Estimates for ideal, clean interfaces

We ran ML-estimated r2SCAN+rVV10 on Ru₂B₃(101̄0) on tungsten diselenide (0001) (remark: this method failed a lab check: work of separation) and found that its work of separation is 0.96 J m⁻².
When platinum(001) on top of FeSi-type cobalt monosilicide (001) is calculated with ML-estimated r2SCAN+rVV10 (remark: this method has passed no lab check, and failed one on pairs that react), the work of separation is 4.18 J m⁻².
We ran ML-estimated r2SCAN+rVV10 on Cs₂Se₃(110) on KDyS₂(0001) and found that its work of separation is 0.4 J m⁻².
When Fd-3m Ti2C(110) on P42/mnm V8N(100) is calculated with ML-estimated r2SCAN+rVV10, the work of separation is 5.76 J m⁻².
We ran ML-estimated r2SCAN+rVV10 on TiRe(111) on tungsten disilicide (001) and found that its work of separation is 5.57 J m⁻².
We ran ML-estimated r2SCAN+rVV10 on CaGeN₂(100) on tetragonal zirconia(001) and found that its work of separation is 2.06 J m⁻².
We ran ML-estimated r2SCAN+rVV10 on potassium chloride (100) on gallium phosphide (100) and found that its work of separation is 0.31 J m⁻².
When LaNi₂(100) on tungsten mononitride (0001) is calculated with ML-estimated r2SCAN+rVV10, the work of separation is 4.13 J m⁻².
We ran ML-estimated r2SCAN+rVV10 on BaNb₇O₉(001) on hafnium tritelluride (001) and found that its work of separation is 1.02 J m⁻².
We ran ML-estimated r2SCAN+rVV10 on Pnma YScO3(001) on F-43m BP(110) and found that its work of separation is 2.08 J m⁻².
When Zr₃AlN(001) on Nb₃B₄(101) is calculated with ML-estimated r2SCAN+rVV10, the work of separation is 3.69 J m⁻².
When R-3c LaAlO3(10-14) on Pm-3m KMgF3(110) is calculated with ML-estimated r2SCAN+rVV10, the work of separation is 2.55 J m⁻².
We ran ML-estimated r2SCAN+rVV10 on Pm-3n W(110) on Im-3m Nb(110) and found that its work of separation is 4.97 J m⁻².
We ran ML-estimated r2SCAN+rVV10 on antimony trisulfide (101) on lanthanum ferrite (100) and found that its work of separation is 0.64 J m⁻².
We ran ML-estimated r2SCAN+rVV10 on lanthanum hexaboride (111) on tin selenide (010) [Cmcm] (remark: this method failed a lab check: work of separation) and found that its work of separation is 0.61 J m⁻².
When thorium monoselenide (100) on MgCu₂(110) is calculated with ML-estimated r2SCAN+rVV10, the work of separation is 1.82 J m⁻².